Learned estimates of DFT results for materials that may not exist (not first-principles results).

Calculations on tetragonal BaMg$_{2}$Ga$_{2}$N$_{4}$ [P4/m, No. 83] with ML-HSE06 yield a predicted band gap of 2.88 eV.
Calculations on hexagonal Sr$_{5}$Al$_{5}$Ge [P$\bar{6}$m2, No. 187] with ML-HSE06 yield a predicted band gap of 0.00 eV.
With ML-GW (G₀W₀@HSE06), we obtain for tetragonal MgHg$_{4}$S$_{5}$ [I$\bar{4}$, No. 82] a predicted band gap of 1.35 eV.
With ML-HSE06, we obtain for Tm2Zr4AlV2O15 [Pmma] (remark: 4f levels left out) a predicted band gap of 1.36 eV.